CaPbSeO6 in C2 by ML-DFT-HSE06 => estimated band-gap energy 3.14 eV
amorphous Al0.9Hf0.1O1.55 on InGaAs2 by ML-r2SCAN with hybrid band edges (remark: a learned potential made the glass; this method failed a lab check) => conduction band offset of Al0.9Hf0.1O1.55 with respect to InGaAs2 3.12 eV
GaP (110)–ScNiGa2 interface by ML-r2SCAN with HSE06 band edges (remark: this method failed a lab check) => Schottky barrier Φ_n 1.04 eV
Gd1 S1 in P63/mmc by ML-r2SCAN, quasi-harmonic to first order => direction-averaged linear expansion coefficient α_L(300 K) computed with the r2SCAN functional 10.6 ppm/K
La (001)/Li2O (111) (antifluorite structure) stack by ML-r2SCAN+rVV10 with HSE06 band edges => Schottky barrier Φ_n 3.12 eV
amorphous SiO2/HfO2 with a mixed-oxide dipole layer (75% B, 25% Sc) by ML-DFT-r2SCAN (remark: a learned potential made the glass; this method failed a lab check; the HfO2 is largely crystalline) => V_th shift -0.187 V
Al3KTe4 in Cm by ML-r2SCAN+rVV10 => modulus of elasticity in shear 11.5 GPa
In1 Se2 Sr1(0 0 1) surface in Pmmn by ML-DFT (LDA) => electron work function 4.17 eV